# Predictions of a model fitted to DFT for real and hypothetical materials (not simulated directly)

We ran ML-HSEsol on Al₃Mg₁₂PbS₁₆ (I4̄3m) and found that its predicted band gap including spin-orbit coupling is 0.76 eV.
When BaSrBiInO6 (P42/nnm) is calculated with ML-HSE06, the predicted band gap including spin-orbit coupling is 1.68 eV.
When Ta₃AlN₆ (P4̄m2) is calculated with ML-HSE06, the predicted band gap including spin-orbit coupling is 1.28 eV.
We ran ML-r²SCAN on LiTiZn3InPt2 (Cmc21) and found that its predicted band gap including spin-orbit coupling is 0.03 eV.